# Predictions of a model fitted to DFT for possibly hypothetical materials (not calculations)

ML-r²SCAN gives the (101) surface of Sr5SiAg2GeP4 (space group P212121) (from the bulk band edges) a valence band maximum below the vacuum level of 3.26 eV.
ML-HSE gives Ba<sub>3</sub>(AsO<sub>4</sub>)<sub>2</sub>(10-11) surface (space group R-3m, #166) (from the bulk band edges) a valence band maximum below the vacuum level of 5.82 eV.
ML-HSE predicts that Ba<sub>2</sub>PbS<sub>4</sub>(010) surface (space group Ama2, #40) (from the bulk band edges) has a valence band maximum below the vacuum level of 5.06 eV.
ML-HSE gives BaTeO<sub>3</sub>(301) surface (space group I4/mcm, #140) (from the bulk band edges) a valence band maximum below the vacuum level of 5.75 eV.
ML-r2SCAN+rVV10 predicts that Y<sub>2</sub>S<sub>3</sub>O(311) surface (space group C2/c, #15) (from the bulk band edges) has a valence band maximum below the vacuum level of 5.61 eV.
ML-HSE predicts that Ge<sub>3</sub>ZrO<sub>8</sub>(110) surface (space group Immm, #71) (from the bulk band edges) has a valence band maximum below the vacuum level of 9.10 eV.
ML-r2SCAN+rVV10 gives C<sub>7</sub>H<sub>8</sub>O<sub>2</sub>(11-2) surface (space group P2<sub>1</sub>/c, #14) (from the bulk band edges) a valence band maximum below the vacuum level of 5.83 eV.
ML-r2SCAN+U gives Mg<sub>8</sub>V<sub>5</sub>O<sub>16</sub>(201) surface (space group Cm, #8) (from the bulk band edges) a valence band maximum below the vacuum level of 3.56 eV.
ML-r2SCAN+rVV10 gives NaMg<sub>3</sub>Be<sub>16</sub>P<sub>13</sub>(011) surface (space group P2/c, #13) (from the bulk band edges) a valence band maximum below the vacuum level of 4.31 eV.
ML-HSE predicts that LiScRhSb(100) surface (space group F-43m, #216) (from the bulk band edges) has a valence band maximum below the vacuum level of 3.26 eV.
ML-HSE gives Mn<sub>2</sub>As<sub>2</sub>O<sub>7</sub>(010) surface (space group C2/m, #12) (from the bulk band edges) a valence band maximum below the vacuum level of 6.83 eV.
ML-HSE gives In<sub>3</sub>BP<sub>4</sub>(210) surface (space group P-43m, #215) (from the bulk band edges) a valence band maximum below the vacuum level of 5.25 eV.
ML-HSE predicts that CsLi<sub>2</sub>BS<sub>3</sub>(101) surface (space group Pnma, #62) (from the bulk band edges) has a valence band maximum below the vacuum level of 5.43 eV.
ML-r²SCAN predicts that ZnCdCu<sub>4</sub>Ge<sub>2</sub>S<sub>8</sub>(001) surface (space group P2<sub>1</sub>, #4) (from the bulk band edges) has a valence band maximum below the vacuum level of 5.09 eV.
ML-r²SCAN gives the (11-1) surface of Y3ONSe2 (space group C2/m) (from the bulk band edges) a valence band maximum below the vacuum level of 5.16 eV.
ML-r2SCAN+rVV10 predicts that KBeSb(10-10) surface (space group P6<sub>3</sub>/mmc, #194) (from the bulk band edges) has a valence band maximum below the vacuum level of 2.85 eV.